Properties predicted by machine learning for real and hypothetical materials (not simulated directly)

We ran ML-r2SCAN+rVV10 on Pd(111) bonded to MoSi2(101) (molybdenum disilicide type) (remark: this method failed a lab check) and found that its work of separation W_sep is 4.34 J m-2. When Ir(111) on Sr-ended SrHfO3(101) (orthorhombic perovskite structure) is calculated with ML-r2SCAN+rVV10 (remark: this method failed a lab check), the work of separation W_sep is 1.03 J m-2. When CuPd(110) bonded to Mo2N(001) (anti-anatase type) is calculated with ML-r2SCAN+rVV10 (remark: this method failed a lab check), the work of separation W_sep is 3.33 J m-2. We ran ML-r2SCAN+rVV10 on Cu3Au(111) on ZrO2(001) (tetragonal zirconia structure) (remark: this method failed a lab check) and found that its work of separation W_sep is 0.81 J m-2.